ML estimates for possibly hypothetical materials:

amorphous Ge0.35As0.22Se0.43
functional: ML-r²SCAN with HSE06's shift
remark: a learned potential made the glass; this method failed a lab check
predicted Tauc-plot optical bandgap: 1.02 eV

BaTh3C4 in R-3m
functional: ML-r2SCAN
shear modulus G: 50 GPa